Properties predicted by machine learning for known or invented materials (not simulated directly)

InAs0.125P0.875/AlAs0.3125P0.6875 on InP(001) | ML-HSE06 + spin-orbit coupling | estimated E_g(first layer): 1.24 eV
interface of In₀.₈₁₂₅Al₀.₁₈₇₅As₀.₄₃₇₅P₀.₅₆₂₅ with Mg₀.₅₆₂₅Zn₀.₄₃₇₅Se grown on In₀.₃₇₅Al₀.₆₂₅As(001) | ML-HSE06 + spin-orbit coupling | estimated E_g(first layer): 1.35 eV
interface of Zn₀.₂₅Cd₀.₇₅S₀.₅Se₀.₅ with Ga₀.₄₃₇₅Al₀.₅₆₂₅As grown on InSb(001) | ML-HSE06 + spin-orbit coupling | estimated E_g(first layer): 0.524 eV
interface of InSb₀.₄₃₇₅P₀.₅₆₂₅ with In₀.₃₁₂₅Al₀.₆₈₇₅As₀.₅₆₂₅Sb₀.₄₃₇₅ grown on InAs(001) | ML-HSE06 + spin-orbit coupling | estimated E_g(first layer): 0.512 eV